Provenance: each value below was estimated by a machine-learned model emulating the named method, and none was calculated or measured. Some random noise has been added.

The segregation energy (final minus initial energy as the dopant leaves the semiconductor interior for the best interface site) for the ScAg (relaxed from COD 1509537)/Si(110) interface with one Se atom in place of a host Si atom (remark: an idealized interface), according to estimated r2SCAN, is about -4.20 eV.
Estimated r2SCAN | one S atom in an interstitial position located at the Si(110)/HfGe2 boundary (remark: an idealized interface) | dopant segregation energy (best interface site relative to the semiconductor interior, negative if the interface is preferred) | -3.9 eV
Going by estimated r2SCAN, the interfacial segregation energy (energy at the preferred interface site, taking the semiconductor interior as zero) for an interface between GdSi2 and Si(001) containing a single Cl interstitial (remark: an idealized interface) should be -5.8 eV.
In estimated r2SCAN, the segregation energy per atom (most stable interface position minus a position inside the semiconductor) associated with Ge on a host lattice site at an interface site in the amorphous Mg0.8Al0.2O1.1/Si(001) stack (remark: an idealized interface; a learned potential made the glass) is about 0.1 eV.
With exchange and correlation described by estimated r2SCAN, the segregation energy (final minus initial energy as the dopant leaves the semiconductor interior for the best interface site) for the Cr/Ge(001) heterointerface hosting a single In atom replacing Ge (remark: an idealized interface) is about -0.54 eV.
The value we adopt for the estimated r2SCAN segregation energy (negative when the best interface site is more stable than a site inside the semiconductor) of Y on SiGe(001) with a substitutional Mg atom at the interface (remark: an idealized interface) is -1.7 eV.
Evaluating the segregation energy (negative when the best interface site is more stable than a site inside the semiconductor) for substitutional B sitting between the Sc film and the SiGe(001) surface (remark: an idealized interface) with estimated r2SCAN gives -0.8 eV.
For reference, the estimated r2SCAN solute segregation energy (energy with the dopant at its preferred interface site less that with it in the semiconductor) for interstitial Mn at the Si(111) face beneath a layer of TiCu2Al (remark: an idealized interface) is -2.6 eV.
For a single Ru interstitial at an interface site in the Hf3Rh5/Ge(001) stack (remark: an idealized interface), the estimated r2SCAN dopant segregation energy (positive if the dopant prefers the semiconductor interior to every interface site) is about -2.7 eV.
When Ge at a site normally held by Si at the buried interface of TaRh3-covered Si(001) (remark: an idealized interface) is treated with estimated r2SCAN, the dopant segregation energy (positive if the dopant prefers the semiconductor interior to every interface site) is 0.07 eV.
Modelling WP2 on Si(111) with a single F interstitial at the interface (remark: an idealized interface) with estimated r2SCAN, one finds that the segregation energy (energy change on moving the dopant from inside the semiconductor to its most stable interface site) is -1.81 eV.
Using estimated r2SCAN, we find that the bulk-to-interface segregation energy for one C atom in an interstitial position located at the Si(110)/WB boundary (remark: an idealized interface) is about -2.2 eV.
Within the estimated r2SCAN approximation, the segregation energy (best interface site versus semiconductor bulk, negative values favour pile-up) for the Al_Si substitutional defect at an interface site in the Sb/Si(111) stack (remark: an idealized interface) takes the value about -0.84 eV.
Based on estimated r2SCAN, the interface segregation energy for an extra Li atom between lattice sites sitting between the Yb (fcc) film and the Si(111) surface (remark: an idealized interface) is estimated at about -0.6 eV.
If estimated r2SCAN is used for one vanadium atom in an interstitial position at the Ge(111) face beneath a layer of Ru (hcp) (remark: an idealized interface), the resulting segregation energy (minimum dopant energy over interface sites minus its energy within the semiconductor) is -2.39 eV.
The estimated r2SCAN value of the interface segregation energy (referenced to the dopant inside the semiconductor, negative if the best interface site attracts it) for interstitial Zn at the interface that SiGe(001) forms with amorphous Hf0.7Al0.3O1.59N0.18 (remark: an idealized interface; a learned potential made the glass) is -2.4 eV.
Estimated r2SCAN puts the minimum segregation energy (interface minus semiconductor interior, at the most favourable site) for a substitutional Te atom sitting between the Cu film and the Si(001) surface (remark: an idealized interface) at about -1.54 eV.
Estimated energy of segregation (dopant at the optimal interface site minus dopant in the semiconductor) for an interstitial Co atom at the interface of WB on Si(001) (remark: an idealized interface) (estimated r2SCAN): -2.2 eV.
